# A fitted model's guesses for real and hypothetical materials

We ran ML-r2SCAN on a dilute Co dopant in calcium (space group No. 194) and found that its heat of solution from its element is 1.11 eV.